Machine-learning estimates, not calculations

monoclinic HfO2, Li on Hf's site next to interstitial H / ML-estimated HSE06 / binding energy (positive if they attract) (Li_Hf(-3) + H_i(+1) → Li_Hf–H_i(-2)): 1.64 eV
orthorhombic Si2N2O, Ga_int, q = -1 / estimated HSE06 / migration barrier: 0.8 eV
α-Al2O3, substitutional As on the O sublattice diffusing with a O vacancy carrying total charge +1 / ML-estimated r2SCAN / long-range migration barrier: 2.96 eV
rhombohedral LaAlO3 (R-3c), first-neighbour pair formed by Ca substituting for La and Y at a site normally held by La / ML-predicted HSE06 (remark: shallow levels aren't counted) / location of ε(0/-1) above the valence band edge: 0.32 eV
Si (Fd-3m), migration of interstitial C, diamond-cubic, charge +2 / estimated r2SCAN / energy barrier for diffusion (excluding formation): 0.78 eV
bixbyite Y2O3, Be occupying one Y site with the V_Y defect as its nearest neighbour / surrogate HSE06 / neutral complex dissociation energy: 1.45 eV
quartz-type GeO2, Mg at a site normally held by Ge immediately neighbouring Mn occupying one Ge site / ML-estimated HSE06 (remark: shallow levels aren't counted) / transition level for -1/-2 relative to the VBM: 3.96 eV
wurtzite AlN (P63mc), Ca_Al-C_i complex / ML-predicted HSE06 / energy gain upon Ca_Al(-1) + C_i(+4) → Ca_Al–C_i(+3): 3.36 eV
rutile SnO2, interstitial Be immediately neighbouring the H interstitial / surrogate HSE06 / neutral binding energy: -0.26 eV
litharge-type SnO, Ge(i) in charge state +4 / estimated r2SCAN / kinetic barrier to long-range diffusion: 1.17 eV
beta-Si3N4, first-neighbour pair formed by a single C atom replacing Si and substitutional Mg on the Si site / estimated HSE06 / association energy for C_Si(-2) + Mg_Si(-2) → C_Si–Mg_Si(-4): -1.02 eV
zinc-blende InP (F-43m), complex of C at a P site and an O atom at an interstitial site / ML-HSE06 (remark: shallow levels aren't counted) / ε(+2/-1) above the valence band maximum: 0.1 eV
c-BN, O_N-Ta_B complex / ML-HSE06 / energy lowering upon pairing, O_N(0) + Ta_B(-1) → O_N–Ta_B(-1): 3.08 eV
α-quartz SiO2 (P3221), Ca substituting for Si and Lu on the Si sublattice on neighbouring sites / ML-estimated HSE06 / defect-pair binding energy for Ca_Si(0) + Lu_Si(-1) → Ca_Si–Lu_Si(-1): 1.75 eV
La2O3 (P-3m1), interstitial Y diffusion, hexagonal, charge +3 / ML-estimated r2SCAN / diffusion barrier: 1.57 eV
YOF (R-3m), +1 state of interstitially diffusing Na, rhombohedral / surrogate r2SCAN / hopping barrier for long-range diffusion: 1.95 eV
GaP, mobile interstitial Ge in charge state -2, zinc-blende / ML-predicted r2SCAN / migration enthalpy: 1.04 eV
zinc-blende GaAs (F-43m), Hf on Ga's site next to interstitial H / ML-HSE06 / binding energy of the neutral pair: 1.74 eV
hexagonal GaN, interstitial beryllium beside an extra, interstitial beryllium atom / ML-predicted HSE06 / binding energy (attraction positive) for Be_i(+2) + Be_i(+2) + 2 e⁻ → Be_i–Be_i(+2): -0.2 eV
4H-SiC, Sc_Si substitution beside F on the Si site / estimated HSE06 / binding energy of the pair in charge state 0: 1.36 eV
zircon-type HfSiO4, B on Hf's site next to W on Hf's site / ML-estimated HSE06 (remark: shallow levels aren't counted) / ε(-1/-2) referenced to the valence band edge: 5.79 eV
Hf0.5Zr0.5O2 in hafnia's polar orthorhombic form, with Hf and Zr in alternate (001) planes, Sr_Hf-Li_i pair / surrogate HSE06 (remark: shallow levels aren't counted) / (+1/-1) level measured from the valence band maximum: 1.1 eV
wurtzite ZnO, F_O-Zn_i complex / estimated HSE06 (remark: shallow levels aren't counted) / ε(+3/+1) referenced to the valence band edge: 2.13 eV
YF3 (Pnma), +1 state of Ni interstitial, orthorhombic / ML-r2SCAN / energy barrier for diffusion (excluding formation): 1.26 eV
Pt, vacancy-assisted Re on Pt sites (with V_Pt), fcc / ML-estimated r2SCAN / rate-limiting migration barrier: 1.75 eV
monoclinic ZrO2, extra Co atom between lattice sites and the O_i defect on neighbouring sites / ML-predicted HSE06 (remark: shallow levels aren't counted) / energy of the 0/-1 transition above the valence band top: 3.22 eV
wurtzite BeO, Cu_Be-C_i complex / surrogate HSE06 / binding energy (Fermi level at mid-gap): 1.37 eV
InGaZnO4 (P2/m), K on Zn's site next to interstitial Ga, an ordered alloy / ML-estimated HSE06 / neutral-state association energy: 3.17 eV
Cu2O (Pn-3m), interstitial Zr diffusion, cuprite, charge +4 / ML-predicted r2SCAN / rate-limiting migration barrier: 1.05 eV
2H-WSe2, Li_W-Cl_i pair / ML-predicted HSE06 (remark: shallow levels aren't counted) / ε(-2/-3) above the valence band maximum: 1.34 eV
β-Ga2O3, Fe in interstitial configuration in charge state +1 / surrogate r2SCAN / diffusion barrier: 0.15 eV
bulk 2H-MoS2, nearest-neighbor pair of Zr on the Mo site and W on the Mo site / ML-HSE06 / Fermi-level-dependent binding energy at the conduction band's bottom: -0.13 eV